compound	symmetry	method	remark	top optical phonon [cm-1]
SrCa2Sc2S8	Pm, monoclinic	ML-r2SCAN+rVV10	without LO-TO splitting	482
Zn2MoO4(SO3)	P2_1, monoclinic	ML-r2SCAN meta-GGA	without LO-TO splitting	1129
Ba2Cu2ThSe5	C2/m, monoclinic	ML-r2SCAN meta-GGA	without LO-TO splitting	207
Cs2Se	Pnma, orthorhombic	ML-r2SCAN+rVV10	without LO-TO splitting	120
HgBe2As2	P-3m1	ML-HSEsol	without LO-TO splitting	486
MnTiSiO5	P-1	ML-r2SCAN+U	without LO-TO splitting	1003
Ba5Os3O15Cl	P63cm	ML-r2SCAN meta-GGA	without LO-TO splitting	929
ordered MgSn0.5Si0.5As2	I-42m, tetragonal	ML-r2SCAN meta-GGA	without LO-TO splitting	384
SrRhS	P21/m	ML-r2SCAN+rVV10	without LO-TO splitting	351
ordered BaTe0.25Se0.75	P2/c, monoclinic	ML-r2SCAN+rVV10	without LO-TO splitting	141
FeV2S6	P2/c, monoclinic	ML-r2SCAN+rVV10	without LO-TO splitting	445
kolbeckite (ScPO4·2H2O)	-	ML-r2SCAN meta-GGA	without LO-TO splitting	3682
Ti2Ta3P3O16	P-1	ML-r2SCAN meta-GGA	without LO-TO splitting	1117
Ba6Fe2Co4O15	C2/c, monoclinic	ML-r2SCAN+U	without LO-TO splitting	711
Zr4O5N2	P1	ML-r2SCAN meta-GGA	without LO-TO splitting	763
CaZn2Sn3SO8	P6_3mc, hexagonal	ML-r2SCAN meta-GGA	without LO-TO splitting	695